Surrogate-model predictions

tetragonal Nb₄O₅(101)/kagome CoSn(101̄0); ML-r2SCAN+rVV10; work of separation 2.3 J/m²
tetragonal Ta₂B(001)/orthorhombic RuP₂(101); ML-r2SCAN+rVV10 (remark: this method failed a lab check: work of separation); work of separation 5.4 J/m²
trigonal Ni₂In₃(0001)/wurtzite CuI(0001)B; ML-r2SCAN+rVV10 (remark: this method failed a lab check: work of separation); work of separation 0.3 J/m²
zinc-blende BeTe(110)/tetragonal Pb₂ZrTiO₆(100) [perovskite (110)]; ML-r2SCAN+rVV10; work of separation 1.6 J/m²